Estimated by a model fitted to DFT

Fd-3m HfMo2(100) on Fd-3m LaRh2(110) by surrogate r²SCAN+rVV10 → work per unit area to separate the interface into two free surfaces 4.3 J/m2